compound & space group & functional & remark & highest zone-center phonon [cm⁻¹] \\
\hline
MgGa$_2$S$_4$ (magnesium gallium sulfide) & Fd-3m & ML-r2SCANh & without LO-TO splitting & 396 \\
MgBiO(PO4) & P-1 & ML-DFT (r2SCAN) & without LO-TO splitting & 1075 \\
KTl2Hg3TeF13 & P-31c & ML-DFT (r2SCAN) & without LO-TO splitting & 502 \\
Lu$_2$O$_9$Sr$_3$Te & C2 & ML-r2SCAN+U & without LO-TO splitting & 773 \\
CdSeO$_4$·Br$_2$O & P2$_1$/c & ML-DFT (r2SCAN) & without LO-TO splitting & 932 \\
Mo$_4$O$_{21}$Sr$_6$V$_5$ & R3m & ML-DFT (r2SCAN) & without LO-TO splitting & 778 \\
MnCeAlS4 & Imma & ML-DFT (r2SCAN) & without LO-TO splitting & 403 \\
O$_6$RuW$_2$ & P2$_1$/c & ML-DFT (r2SCAN) & without LO-TO splitting & 795 \\